formula & space group & theory & vib. free energy (298 K) [meV atom⁻¹] \\
\hline
Pt2SiO6 & C2/m, #12 & ML-r2SCAN+rVV10 & 68 \\
MgNaF3 & Pnma & ML-DFT (r2SCAN) & 22 \\
C3CaS4 & Cmmm, #65 & ML-r2SCAN+rVV10 & 39 \\
Pd3ZrB4 & P6_3/m, #176 & ML-DFT (r2SCAN) & 29 \\